This document contains no calculations or measurements, only machine-learned estimates of what each named method would give. Some random noise has been added.

Evaluating the work of separation for the Mg(0001)/V-terminated V$_3$Si(001) stack with P at 1 monolayer coverage between the layers (remark: this method has passed no lab check, and failed one on pairs that react) with ML-predicted r²SCAN+rVV10 gives 1.45 J m-2.
In this work, the relaxed separation work for an interface holding a sheet density of 1.8e14 N atoms per cm² between Au(111) and SnO$_2$(101) (remark: not checked against measurements) at the ML-predicted r2SCAN meta-GGA level is 0.6 J m-2.
Evaluating the work of adhesion (energy per area to part the interface into relaxed surfaces, leaving the impurity where the energy is lower) for Re(0001) deposited over H at 0.38 monolayer coverage on AlN(11-20) (remark: this method failed its lab check) with ML-predicted r²SCAN+rVV10 gives about 1.8 J m-2.
Using ML-predicted r2SCAN meta-GGA, we find that the impurity-modified work of separation for the Al(111)/MoO$_2$(010) stack with Cl at a coverage of 1.12 ML between the layers (remark: not checked against measurements) is 0.1 J m-2.
Here the film-substrate work of separation (including relaxation, with the impurity remaining on the surface where it is more stable) for a layer of Sb(0001) on a substrate of CoSi$_2$(111) with 10.0 Si atoms per square nanometre sandwiched between them (remark: this method has passed no lab check, and failed one on pairs that react) is given by ML-predicted r²SCAN+rVV10 as about 1.02 J m-2.
The predicted relaxed film-substrate work of separation for α-cristobalite-type SiO$_2$(101) covered first with an amount of Al equivalent to 3/4 ML and then with Pt(001) (remark: not checked against measurements), using ML-predicted r2SCAN meta-GGA, is 0.1 J m-2.
The film-substrate work of separation (including relaxation, with the impurity remaining on the surface where it is more stable) obtained with ML-predicted r2SCAN meta-GGA for a film of Sn(100) on VN(001) with 0.38 ML of F at the interface (remark: not checked against measurements) is about 0.4 J m-2.
The ML-predicted r²SCAN+rVV10 work of separation for an interface holding Cr impurities at 1.0e15 cm⁻² between NiAl(110) and BeAl$_2$O$_4$(100) (remark: this method failed a lab check: a work of adhesion's change between two substrates) is 2.4 J m-2.
For an interface holding 0.08 ML of Mn between Fe(110) and Pd-terminated PdCoO$_2$(0001) (remark: this method has passed no lab check, and failed one on pairs that react), the ML-predicted r²SCAN+rVV10 relaxed interfacial work of separation is about 5.57 J m-2.
Entry for an overlayer of Pt(111) on YOF(0001) with C at a dose of 4.6e14 cm^-2 at the buried interface (remark: this method failed a lab check: a work of adhesion's change between two substrates): ML-predicted r²SCAN+rVV10 relaxed adhesion energy (work per area to split the interface, minimized over which surface keeps the impurity) = about 0.3 J m-2.
Q: What is the ML-predicted r2SCAN meta-GGA relaxed separation work (lower of the values for leaving the impurity on the film or on the substrate) for Ga(010) on WSi$_2$(101) with 8.6e14 atoms/cm² of Cl trapped beneath the film (remark: not checked against measurements)? A: about 0.24 J m-2.
Evaluating the impurity-modified work of separation for the Cu(111)/Zr-terminated ZrB$_2$(0001) interface with C at an areal density of 4.9 nm^-2 (remark: this method has passed no lab check, and failed one on pairs that react) with ML-predicted r²SCAN+rVV10 gives about 4.1 J m-2.
Using ML-predicted r2SCAN meta-GGA, we find that the relaxed work of separation (impurity left on the energetically preferred surface) for Bi(0001) in contact with β-gallia-type Ga$_2$O$_3$(100) across an interface containing 11.4 atoms of Al per square nanometre (remark: not checked against measurements) is 0.4 J m-2.
When Ta(110) bonded to MoN(10-10) with 9.3e14 S atoms per square centimetre in between (remark: this method has passed no lab check, and failed one on pairs that react) is treated with ML-predicted r²SCAN+rVV10, the relaxed separation energy per unit area is 1.0 J m-2.
System: the Au(111)-on-WO$_3$(001) interface carrying B at a coverage of 0.87 ML (remark: this method failed a lab check: a work of adhesion's change between two substrates); functional: ML-predicted r²SCAN+rVV10; separation energy per unit area (after relaxation, impurity kept on the side that minimizes the energy): 0.9 J m-2.
Here the interfacial work of separation for an interface holding 4.2 B atoms per square nanometre between Pd(001) and TiN(001) (remark: not checked against measurements) is given by ML-predicted r2SCAN meta-GGA as 1.5 J m-2.
Evaluating the relaxed work of separation (cost per unit area of detaching the film, with the impurity on the more favourable face) for BaSO$_4$(100) covered first with an amount of Mn equivalent to 0.58 ML and then with Ru(0001) (remark: not checked against measurements) with ML-predicted r2SCAN meta-GGA gives 0.9 J m-2.
